Task: estimate the ML-DFT (r2SCAN) result for a Mo3Si/InAlAs2(001) Schottky junction.
Answer: interface energy 1.49 J/m²